Machine-learning estimates for known or invented materials (not first-principles results).

Calculations on the amorphous SiO₂/HfO₂ interface modified by an oxide layer of 75 at.% Po and 25 at.% Sc on a cation basis with ML-DFT-r2SCAN (remark: a learned potential made the glass; this method failed a lab check; the HfO2 is largely crystalline) yield a threshold shift of -0.777 V.
Calculations on a-SiO₂/(Rb,Sr)O_x/a-HfO₂ (interlayer with Rb:Sr = 50:50 and 10.9×10¹⁴ cations cm⁻²) with ML-DFT-r2SCAN (remark: a learned potential made the glass; this method failed a lab check; the HfO2 is largely crystalline) yield a threshold shift of -1.766 V.
With ML-DFT-r2SCAN, we obtain for the amorphous SiO₂/HfO₂ interface modified by an oxide layer of 75 at.% Al and 25 at.% Sr on a cation basis (remark: a learned potential made the glass; this method failed a lab check; the HfO2 is largely crystalline) a threshold shift of -0.286 V.
Calculations on the amorphous SiO₂/HfO₂ interface modified by an oxide layer of 50 at.% Ca and 50 at.% Ta on a cation basis with ML-DFT-r2SCAN (remark: a learned potential made the glass; this method failed a lab check; the HfO2 is largely crystalline) yield a threshold shift of -0.472 V.
Calculations on amorphous SiO2/HfO2 with an oxide layer of 75% Sr and 25% Hg with ML-DFT-r2SCAN (remark: a learned potential made the glass; this method failed a lab check; the HfO2 is largely crystalline) yield a threshold shift of -1.199 V.
Calculations on the amorphous SiO₂/HfO₂ interface modified by an oxide layer of 75 at.% Ce and 25 at.% Gd on a cation basis with ML-DFT-r2SCAN (remark: a learned potential made the glass; this method failed a lab check; the HfO2 is largely crystalline) yield a threshold shift of -0.478 V.
Calculations on the amorphous SiO₂/HfO₂ interface modified by an oxide layer of 75 at.% Nb and 25 at.% Ti on a cation basis with ML-DFT-r2SCAN (remark: a learned potential made the glass; this method failed a lab check; the HfO2 is largely crystalline) yield a threshold shift of -0.198 V.
With ML-DFT-r2SCAN, we obtain for amorphous SiO2/HfO2 with an oxide layer of 50% Mg and 50% Tl (remark: a learned potential made the glass; this method failed a lab check; the HfO2 is largely crystalline) a threshold shift of -0.831 V.
With ML-DFT-r2SCAN, we obtain for the amorphous SiO₂/HfO₂ interface modified by an oxide layer of 75 at.% Ba and 25 at.% Mo on a cation basis (remark: a learned potential made the glass; this method failed a lab check; the HfO2 is largely crystalline) a threshold shift of -1.148 V.
With ML-DFT-r2SCAN, we obtain for a-SiO₂/(Ga,Lu)O_x/a-HfO₂ (interlayer with Ga:Lu = 50:50 and 10.9×10¹⁴ cations cm⁻²) (remark: a learned potential made the glass; this method failed a lab check; the HfO2 is largely crystalline) a threshold shift of -0.078 V.
With ML-DFT-r2SCAN, we obtain for the amorphous SiO₂/HfO₂ interface modified by an oxide layer of 50 at.% B and 50 at.% Ge on a cation basis (remark: a learned potential made the glass; this method failed a lab check; the HfO2 is largely crystalline) a threshold shift of -0.146 V.
With ML-DFT-r2SCAN, we obtain for a-SiO₂/TbO_x/a-HfO₂ (remark: a learned potential made the glass; this method failed a lab check; the HfO2 is largely crystalline) a threshold shift of -0.410 V.